These calculated values have been blurred a little, so none is exact.

We consider the Al-C pair (AlGa–CO) in monoclinic gallium oxide, for which the approximate HSE06 charge-state transition level (-/0) under the CBM is -0.06 eV.
The valence band step from MnF2 to ScAlN2 for Pmc21 ScAlN2(010) [wurtzite (10-10)] on P42/mnm MnF2(100), according to approximate r2SCAN+rVV10 with HSE06 band edges, is 0.40 eV.
The approximate r2SCAN migration energy along [0 0 1] for Hf interstitial migration in orthorhombic disilicon dinitride oxide (q=+2, unpaired electrons: 2) is 1.64 eV.
The approximate r2SCAN number for the solute segregation energy at the strongest trapping site of the Cd impurity in Mo at T = 500 K is about -1.24 eV.
In the approximate HSE06 description of the oxygen interstitial defect at the interface formed by Si0.5Ge0.5 on the (001) face of germanium (sheet concentration of 1.55×10¹⁴ atoms/cm²) (remark: the alloy is an ordered stand-in), the ΔE_seg (bulk Ge → interface) is about -1.78 eV.
This section concerns interfacial Ga-site Al in the InAs/GaSb(001) heterostructure (sheet concentration of 1.33×10¹⁴ atoms/cm²), whose change in band lineup (InAs minus GaSb) in approximate HSE06 is about -0.02 eV.
Q: What is the approximate r2SCAN (VASP, on a learned potential's structure, mesh ang: 32) grain boundary segregation energy per defect for a Σ11(113) grain boundary in Ir with C in hole 1? A: about -0.8 eV.
Approximate r2SCAN | the chlorine interstitial defect at the interface formed by Si0.5Ge0.5 on the (111) face of silicon (sheet concentration of 1.95×10¹⁴ atoms/cm²) (remark: the alloy is an ordered stand-in) | ΔE_seg (bulk Si → interface) | -0.3 eV
When the AlGaAs (56.25% Al)/AlGaAs (93.75% Al) heterojunction, coherently strained to (001)-oriented GaAs0.9375Sb0.0625 is treated with approximate HSE06 + spin-orbit coupling, the conduction band step from Al0.5625Ga0.4375As to Al0.9375Ga0.0625As is -0.2 eV.
If you need the charge-state transition level (0/+) under the CBM for the As-Mg pair (AsGa–MgGa) in cubic gallium arsenide, approximate HSE06 gives about 0.27 eV.
Result for the Al-Cl pair (AlZn–ClTe) in cubic zinc telluride (remark: Al_Zn–Cl_Te can rearrange into a lower defect), approximate r2SCAN level, lowest total energy found for defects 5.07 Å apart minus that of the nearest pair in the +2 charge state: about -0.25 eV.
Question: For a Σ = 13 (320) copper grain boundary with O inserted into interstice 3, what is the grain boundary segregation energy per defect in approximate r2SCAN? Answer: about -0.82 eV.
We report the approximate HSE06 complex binding energy (neutral pair from neutral constituents, > 0 is attractive) for the Ga-Ge pair (GaIn–GeIn) in c-indium oxide as about 0.06 eV.
Estimated ΔE_seg (bulk Si → interface) for Al replacing Ge or Si at the interface between Si0.75Ge0.25 and the Si(110) substrate (sheet concentration of 1.19×10¹⁴ atoms/cm²) (remark: the alloy is an ordered stand-in) (approximate r2SCAN): about -0.13 eV.
System: the C-vacancy pair (CO–VO) in monoclinic zirconia; functional: approximate r2SCAN; complex binding energy ((C_O–Vac_O)[0] formed from C_O[2-] + Vac_O[2+], > 0 is attractive): 1.61 eV.
The approximate HSE06 value of the complex binding energy (neutral pair from neutral constituents, > 0 is attractive) for the N-Te pair (NSi–TeSi) in silicon-I is 2.26 eV.
For the Ge-vacancy pair (GeGa–VGa) in beta-gallium oxide (C2/m), the metastable charge-state transition level (-/0) referenced to the VBM expected from approximate PBE0 is 2.2 eV.
